Machine-learning estimates, not calculations

According to ML-estimated r²SCAN+rVV10, silicon(100) on lanthanum nitride (100) has an interface separation energy of 3.33 J/m2. According to ML-estimated r²SCAN+rVV10, FeCo(110) on SrTl(111) has an interface separation energy of 2.08 J/m2. According to ML-estimated r²SCAN+rVV10, Ta3AlC2(0001) on MgAu(111) has an interface separation energy of 3.03 J/m2. According to ML-estimated r²SCAN+rVV10, strontium orthotitanate (001) on copper cadmium tin sulfide (001) has an interface separation energy of 0.81 J/m2. At the ML-estimated r²SCAN+rVV10 level, gold(100) on Gd2BiO2(103) shows an interface separation energy of 1.53 J/m2. According to ML-estimated r²SCAN+rVV10, titanium aluminide (101) deposited on ditungsten boride (101) (remark: this method has passed no lab check, and failed one on pairs that react) has a work of interfacial separation per unit area of 4.47 J/m2. According to ML-estimated r²SCAN+rVV10, lanthanum lutetium oxide (100) on copper niobium selenide (110) has an interface separation energy of 1.03 J/m2. According to ML-estimated r²SCAN+rVV10, NdCd(100) on PrMg(100) has an interface separation energy of 2.48 J/m2. At the ML-estimated r²SCAN+rVV10 level, R-3m RbLuSe2(10-14) on R-3m MgAl2Se4(0001) shows an interface separation energy of 0.22 J/m2. At the ML-estimated r²SCAN+rVV10 level, praseodymium dihydride (110) on LaRu2(110) shows an interface separation energy of 2.65 J/m2. According to ML-estimated r²SCAN+rVV10, Sr4As2O(001) on beryllium sulfide (100) has an interface separation energy of 1.88 J/m2. At the ML-estimated r²SCAN+rVV10 level, Sm2O2Te(103) on silver zinc tin sulfide (110) shows an interface separation energy of 0.68 J/m2. At the ML-estimated r²SCAN+rVV10 level, lanthanum antimonide (100) on bcc tungsten(110) shows an interface separation energy of 2.36 J/m2. According to ML-estimated r²SCAN+rVV10, P4/nmm LaOF(001) on F-43m ZnS(110) has an interface separation energy of 0.9 J/m2. According to ML-estimated r²SCAN+rVV10, TbHg(100) on tantalum(110) has an interface separation energy of 3.12 J/m2. At the ML-estimated r²SCAN+rVV10 level, I-42d ZnSnAs2(110) on F-43m InSb(110) shows an interface separation energy of 0.71 J/m2. According to ML-estimated r²SCAN+rVV10, Nb3B2(100) on PmPo(100) has an interface separation energy of 2.36 J/m2. According to ML-estimated r²SCAN+rVV10, palladium(100) on copper niobium selenide (100) (remark: this method failed a lab check: work of separation) has an interface separation energy of 1.75 J/m2. At the ML-estimated r²SCAN+rVV10 level, palladium diantimonide (100) on platinum digermanide (101) shows an interface separation energy of 1.71 J/m2. According to ML-estimated r²SCAN+rVV10, P63/mmc AuSn(0001) on Pm-3m PrHg(100) has an interface separation energy of 3 J/m2. At the ML-estimated r²SCAN+rVV10 level, HfMo2(110) on rubidium iodide (110) (remark: this method failed a lab check: work of separation) shows an interface separation energy of 0.76 J/m2. According to ML-estimated r²SCAN+rVV10, V3B2(100) on platinum digermanide (010) has an interface separation energy of 4.53 J/m2. According to ML-estimated r²SCAN+rVV10, chromium sulfide bromide (001) on disilicon dinitride oxide (110) has an interface separation energy of 0.3 J/m2. At the ML-estimated r²SCAN+rVV10 level, Gd2BiO2(103) on TaRu(101) shows an interface separation energy of 2.67 J/m2. According to ML-estimated r²SCAN+rVV10, gallium(010) deposited on strontium molybdate(IV) (110) (remark: this method has passed no lab check, and failed one on pairs that react) has a work of interfacial separation per unit area of 1.41 J/m2. According to ML-estimated r²SCAN+rVV10, YPt2(100) on bismuth telluride (0001) (remark: this method failed a lab check: work of separation) has an interface separation energy of 1.68 J/m2. At the ML-estimated r²SCAN+rVV10 level, Pm-3n Nb3Sn(111) on Cmce Ga(001) shows an interface separation energy of 3.6 J/m2. According to ML-estimated r²SCAN+rVV10, YCu5(11-21) on La4Ti3O12(0001) (remark: this method failed a lab check: work of separation) has an interface separation energy of 1.45 J/m2. At the ML-estimated r²SCAN+rVV10 level, Pm-3m ScAl3(100) on Fm-3m KCl(100) (remark: this method failed a lab check: work of separation) shows an interface separation energy of 0.24 J/m2. At the ML-estimated r²SCAN+rVV10 level, R-3m MgAl2Se4(0001) on Pnnm RuSb2(010) shows an interface separation energy of 0.28 J/m2. At the ML-estimated r²SCAN+rVV10 level, copper(110) on strontium cyanamide (11-20) (remark: this method failed a lab check: work of separation) shows an interface separation energy of 0.96 J/m2. At the ML-estimated r²SCAN+rVV10 level, P4/nmm SrHCl(001) on P-43m Cu3VSe4(100) shows an interface separation energy of 0.5 J/m2.